Calculated results with some random noise added

Formula; Space group; System; Theory; Result
zinc-blende GaAs; F-43m; C on As's site next to a vacancy of As; approximate HSE06; transition level below conduction band (+2/0) 0.52 eV
monoclinic HfO₂; -; defect pair of a Sn dopant on a Hf site and a W dopant on a Hf site; approximate HSE06; transition level below conduction band (+1/0) 2.1 eV